Machine-learning estimates, not calculations

compound, space group, system, functional, remark, result
theta-Al2O3, -, magnesium–phosphorus complex (Mg_Al–P_O), estimated HSE, shallow levels aren't counted, (-/2-) thermodynamic transition level above the valence band edge 3.89 eV
wurtzite GaN, P63mc, Re on Ga's site next to interstitial C, estimated HSE, shallow levels aren't counted, acceptor ionization energy (0/-) 2.97 eV
monoclinic InGaZnO4 (indium gallium zinc oxide), P2/m, "scandium–tin complex (Sc_Zn–Sn_Zn), ordered mixed crystal", ML-predicted HSE, shallow levels aren't counted, (2+/+) thermodynamic transition level above the valence band edge 2.8 eV
sinoite (Si2N2O), -, boron–chlorine complex (B_Si–Cl_i), ML-estimated HSE, shallow levels aren't counted, (-/2-) thermodynamic transition level above the valence band edge 3.88 eV
beta-Si3N4, P63/m, S on N's site next to interstitial Be, surrogate HSE, shallow levels aren't counted, (-/3-) thermodynamic transition level above the valence band edge 5.7 eV
wurtzite ZnO, -, arsenic–niobium complex (As_O–Nb_Zn), estimated HSE, shallow levels aren't counted, (3+/2+) thermodynamic transition level above the valence band edge 0.3 eV
zinc-blende GaP, F-43m, selenium–manganese complex (Se_P–Mn_i), ML-estimated HSE, shallow levels aren't counted, (2+/+) thermodynamic transition level above the valence band edge 0.82 eV
diamond cubic Si, Fd-3m, cobalt–iron complex (Co_i–Fe_i), estimated HSE, shallow levels aren't counted, (+/0) thermodynamic transition level above the valence band edge 1.02 eV
orthorhombic HfO2 (hafnium oxide), Pca2_1, lanthanum–phosphorus complex (La_Hf–P_O), ML-estimated HSE, shallow levels aren't counted, (4+/2+) thermodynamic transition level above the valence band edge 2.19 eV
4H-SiC, -, bromine–germanium complex (Br_Si–Ge_Si), estimated HSE, shallow levels aren't counted, (3+/2+) thermodynamic transition level above the valence band edge 0.8 eV
zinc-blende SiGe, F-43m, "Na on Si's site next to P on Si's site, an ordered alloy", ML-predicted HSE, shallow levels aren't counted, (+/0) thermodynamic transition level above the valence band edge 0.02 eV
monoclinic ZrO2, -, tin–carbon complex (Sn_Zr–C_i), ML-predicted HSE, shallow levels aren't counted, (2+/+) thermodynamic transition level above the valence band edge 2.85 eV
2H-WS2, P6_3/mmc, titanium–chlorine complex (Ti_W–Cl_i), surrogate HSE, shallow levels aren't counted, acceptor ionization energy (0/-) 0.23 eV
beta-Ga2O3, C2/m, P on Ga's site next to interstitial O, ML-HSE, shallow levels aren't counted, (2+/0) thermodynamic transition level above the valence band edge 2.24 eV
ceria (CeO2), Fm-3m, Be on Ce's site next to Ga on Ce's site, estimated HSE, shallow levels aren't counted, (3+/2+) thermodynamic transition level above the valence band edge 0.51 eV
HfSiO4, I41/amd, As on Hf's site next to interstitial H, estimated HSE, shallow levels aren't counted, (2-/4-) thermodynamic transition level above the valence band edge 6.33 eV
cubic BAs, -, arsenic–gallium complex (As_B–Ga_As), ML-predicted HSE, shallow levels aren't counted, (+/0) thermodynamic transition level above the valence band edge 0.29 eV
2H-MoS2, P6_3/mmc, aluminum–vacancy complex (Al_Mo–Vac_Mo), ML-HSE, shallow levels aren't counted, acceptor ionization energy (0/-) 0.01 eV
B1 MgO, -, vacancy–vacancy complex (Vac_O–Vac_O), ML-estimated HSE, shallow levels aren't counted, (+/0) thermodynamic transition level above the valence band edge 3.91 eV
rutile SnO2, P4_2/mnm, sulfur–copper complex (S_O–Cu_i), ML-predicted HSE, shallow levels aren't counted, (8+/6+) thermodynamic transition level above the valence band edge 0.15 eV
hexagonal La2O3, P-3m1, carbon–carbon complex (C_La–C_La), surrogate HSE, shallow levels aren't counted, (2-/4-) thermodynamic transition level above the valence band edge 4.1 eV
rutile (TiO2), -, indium atom occupying a titanium lattice site neighboring vanadium in an interstitial position, ML-HSE, shallow levels aren't counted, acceptor ionization energy (0/-) 3.03 eV
alpha-quartz SiO2, P3_221, iron–silicon complex (Fe_i–Si_i), surrogate HSE, shallow levels aren't counted, (2+/+) thermodynamic transition level above the valence band edge 3.84 eV
diamond (C), -, phosphorus–ruthenium complex (P_C–Ru_C), estimated HSE, shallow levels aren't counted, (+/0) thermodynamic transition level above the valence band edge 2.94 eV